# Machine-learning estimates for known or invented materials (not first-principles results)

| formula | space group | case | functional | remark | result |
|---|---|---|---|---|---|
| Pt4AgSn5 | Cmcm | (130) surface | ML-r²SCAN | - | surface energy γ 0.94 J m⁻² |
| Pb₂NiMoO₆ | P1̄ | - | ML-r²SCAN+U | - | K0 98 GPa |
| Ra3CaTe4 | Cmmm | - | ML-r²SCAN+rVV10 | - | hole eff. mass 0.75 m_0 |
| La(001) on top of AlF₃(011̄2) | - | - | ML-r²SCAN+rVV10 | this method failed a lab check | work of separation W_sep 1.12 J m⁻² |
| Sr2Ag17 | R-3m | - | ML-r²SCAN | - | G-modulus 25.2 GPa |
| non-crystalline Sn₀.₈₃Al₀.₁₇O₁.₉₂ | - | - | ML-r²SCAN+rVV10 | a learned potential made the glass | formation energy -1.94 eV atom⁻¹ |
| WO3 | C2/c | (110) surface | ML-r²SCAN | - | E_vac − E_VBM 8.59 eV |
| Os(0001)/single-layer GaS | - | - | ML-r²SCAN+rVV10 with HSE06 band edges | this method failed a lab check | electron injection barrier 0.78 eV |
| Te₃Pt₅N₂ | P6₃/mmc | - | ML-PBEsol + SOC | - | electrical resistivity at 300 K 45.5 micro-ohm cm |
| BiSc₃S₆ | P2₁/m | - | ML-r²SCAN | - | average LTC at 300 K excluding isotope scattering, from r2SCAN Boltzmann transport calculations 1.47 W/m-K |
| Mg₂Ir₅GeSi₂ | P4/mbm | - | ML-r²SCAN | - | predicted band gap Eg 0.00 eV |
| Pd(111) on top of NiSi(111) | - | - | ML-r²SCAN+rVV10 | this method failed a lab check | work of separation W_sep 4.01 J m⁻² |
| PdSn₃/Ge(001) metal-semiconductor junction | - | - | ML-r²SCAN with HSE06 band edges | this method failed a lab check | electron injection barrier 0.64 eV |
| Fe4Ta2O11 | P-1 | - | ML-r²SCAN | - | G-modulus 66 GPa |
| Ba₂HfSnO₆ | Fm3̄m | - | ML-DD-RSH-CAM with spin-orbit coupling | - | predicted band gap Eg 7.08 eV |
| AgGaTe2 | Pna21 | Zr on Ag's site | ML-DD-RSH-CAM | further charges may be stable | (0/-1) acceptor level above the valence band 1.69 eV |
| Hf₂Si₃Ni₉Sn | Pm3̄m | - | ML-r²SCAN | - | electrical resistivity at 300 K 62 micro-ohm cm |
| amorphous Hf64Al18Ti18 oxide | - | - | ML-r²SCAN+rVV10 | a learned potential made the glass | formation energy -3.58 eV atom⁻¹ |
| LaGa0.75Sc0.25O3/KTaO3 on Sr0.5Pb0.5Zr0.5Sn0.5O3(001) | - | - | an ML model of a dielectric-dependent hybrid + SOC | this method failed a lab check | conduction band offset Ec(KTaO₃) − Ec(LaGa₀.₇₅Sc₀.₂₅O₃) -2.50 eV |
| CaBe₂Sb₂ | P3̄m1 | Sbᵢ center | ML-HSE06 | further charges may be stable | (+1/0) donor level above the valence band 0.19 eV |
| Ti3Zn4Sn2Bi4Sb3 | C2 | - | ML-r²SCAN | - | heat of formation -0.14 eV atom⁻¹ |
| AgRhSn(001) slab | P4/nmm | - | an ML model of the study of adsorption in HSE06 (starting from r²SCAN+rVV10's structures) | - | E_ads of CO (HSE06) -0.25 eV |
| amorphous Si0.6Hf0.4O2 on GaN | - | - | ML-r²SCAN with hybrid band edges | a learned potential made the glass; this method failed a lab check | conduction band offset Ec(Si₀.₆Hf₀.₄O₂) − Ec(GaN) 3.21 eV |
| VPt₂/6H-SiC(0001̄) metal-semiconductor junction | - | - | ML-r²SCAN with HSE06 band edges | this method failed a lab check | electron injection barrier 0.89 eV |
| Sb₃OSe₃ | P6₃/m | - | ML-r²SCAN | - | predicted band gap Eg 0.00 eV |
| non-crystalline In₀.₆₅Hf₀.₂₄W₀.₁₁O₁.₇₈ | - | - | ML-r²SCAN+rVV10 | a learned potential made the glass | ρ 7.54 g/cc |
| SmWO₄Cl | C2/m | Va_Cl⁰ center, Cl-rich | ML-r²SCAN | - | defect formation enthalpy ΔHf 3.70 eV |
| Ti₅GaSb₂(101) slab | I4/mcm | - | ML-r²SCAN | - | WF 3.87 eV |
| MgZn₂NiF₈ | P2₁/c | - | ML-HSE06 | - | optical permittivity ε_opt 2.21 |
| ordered Sn₀.₅Ge₀.₅Bi₂Se₅ | Fmm2 | - | ML-r²SCAN+rVV10 | - | average LTC at 300 K excluding isotope scattering, from r2SCAN Boltzmann transport calculations 0.59 W/m-K |
| SrLaNbH₃C₅O₆ | P1̄ | - | ML-r²SCAN | - | predicted band gap Eg 1.49 eV |
| BiSb₃Se₆ | Pmc2₁ | N_Se center | ML-HSE06 | further charges may be stable | (0/-1) acceptor level above the valence band 0.03 eV |